Approximate values: calculated results with some random noise added.

Estimated Em in the (0 0 1) plane for Ar hopping between interstitial positions in rhombohedral yttrium oxyfluoride (#166, q = 0) (approximate r²SCAN): 0.69 eV.
Evaluating the E_bind (neutral pair from neutral constituents, energy cost of separating the pair) for C on O's site next to a vacancy of O in monoclinic HfO2 (P21/c) with approximate HSE06 gives 4.2 eV.
With exchange and correlation described by approximate HSE06, the metastable (2+/1+) defect level above the top of the valence band for the (S_O + Y_Hf) complex in monoclinic hafnium oxide (#14) (remark: a level of S_O–Y_Hf may be missing) is 1.79 eV.
The approximate r²SCAN value of the E_bind ((Ca_Zr–Si_Zr)′′′ formed from Ca_Zr′′ + Si_Zr′, energy cost of separating the pair) for the (Ca_Zr + Si_Zr) complex in monoclinic zirconia (remark: some electrons of Ca_Zr–Si_Zr(-3) may be the host's own) is about 0.6 eV.
Here the E_bind ((V_O–H_i)^••• formed from V_O^•• + H_i^•, energy cost of separating the pair) for the (V_O + H_i) complex in zircon-type ZrSiO4 is given by approximate r²SCAN as -0.15 eV.
Density functional theory with approximate r²SCAN puts the (1+/0) defect level above the top of the valence band for Al on Zr's site next to Ga on Hf's site in HfZrO4 (Pc, an ordered alloy) (remark: the host may rearrange around Al_Zr–Ga_Hf(+1); the host may rearrange around Al_Zr–Ga_Hf(0)) at 0.1 eV.
Checked the approximate r²SCAN relative energy of the most stable configuration found at 3.3 Å separation (q = +1, closest pair set to zero) for the (S_O + Si_Ga) complex in β-gallium oxide and got about -0.3 eV.
The short answer is that the approximate r²SCAN (1-/2-) defect level above the top of the valence band for the (P_S + P_S) complex in molybdenite (molybdenum disulfide) (#194) (remark: P_S–P_S(-1) has its parts in two layers; P_S–P_S(-2) has its parts in two layers) is 0.61 eV.
The metastable (0/1-) defect level above the top of the valence band for the (Sc_Ti + V_Sr) complex in antiferrodistortive strontium titanate (remark: sensitive to the host's soft mode; the perfect host can distort, which the reference lacks; the host may rearrange around Sc_Ti–v_Sr(0)), according to approximate HSE06, is about 0.93 eV.
Entry for Au on Si's site next to N on Si's site in diamond cubic Si (Fd-3m): approximate HSE06 E_bind ((Au_Si–N_Si)′ formed from Au_Si′ + N_Si^×, energy cost of separating the pair) = about 1.47 eV.
